Learned estimates of DFT results:

With ML-r2SCAN+U, we obtain for LaPO₃ (#167) an electron mass (in the ab plane) of 2.11 m_e.
With ML-r2SCAN+rVV10, we obtain for a hexagonal WC(112̄0)/cubic Ge(111) stack a shortest distance across of 2.05 Å.
With ML-r2SCAN+U, we obtain for lithium hexafluoromanganate(IV) (Li₂MnF₆) (#14) a magnetic moment of 0.346 μB per atom.
Calculations on AsTe₃ (#2) with ML-r2SCAN+rVV10 shifted to the HSE06 gap yield a direct absorption at 589 nm of 54.0 per μm.
With ML-DFT (r2SCAN), we obtain for Au₃Ir₂In₄Al (#12) a width of hyperbolic range of 0.000 eV.
With ML-r2SCAN+rVV10, we obtain for KCdSbAs2 (Ama2) a distance to the next conduction band of 0.25 eV.
Calculations on Zn₃S₂Se (#9) (temperature: 300 K) with ML-r2SCAN+rVV10 yield a lattice thermal conductivity of 18.4 W/(m K).
With ML-r2SCAN + spin-orbit coupling, we obtain for ScK₃F₆ (#15) a conduction spin splitting coefficient α of 0.0000 eV Å.